Formula & Space group & Theory & Magnetic moment [Bohr magnetons per atom] \\
\hline
Zr4C2Se & P-6m2 & ML-DFT-r2SCAN & 0.000 \\
Li2Sn2Si5O13 & P-1 & ML-DFT-r2SCAN & 0.000 \\
TcIr3 & Pm-3m & ML-DFT-r2SCAN & 0.001 \\
Cs3Sn2GeAs3 & P2_1 & ML-r2SCAN+rVV10 & 0.000 \\
Al5VZn11In3Ga20 & P3m1 & ML-DFT-r2SCAN & 0.001 \\
K16W7O29 & P1 & ML-DFT-r2SCAN & 0.001 \\
(In2H4)(H2Te)6(In4Te4)4 & P21/c & ML-r2SCAN+rVV10 & 0.000 \\
Ag2Zn3GeAs4 & P-1 & ML-DFT-r2SCAN & 0.000 \\
MgV2O4 & I4_1/a & ML-r2SCAN+U & 0.000 \\
Sr2NiWO6 & C2/m & ML-r2SCAN+U & 0.000 \\
IrBe2Al & Pmmm & ML-DFT-r2SCAN & 0.000 \\
Y4CuTe3 & Cmmm & ML-r2SCAN+rVV10 & 0.001 \\
ZnMn4Ga & F-43m & ML-DFT-r2SCAN & 0.001 \\
KPaOS2 & P4/mmm & ML-r2SCAN+U & 0.000 \\
SrBiSbO5 & P2_12_12_1 & ML-DFT-r2SCAN & 0.000 \\
FeOsNiZn & P-3m1 & ML-DFT-r2SCAN & 0.504 \\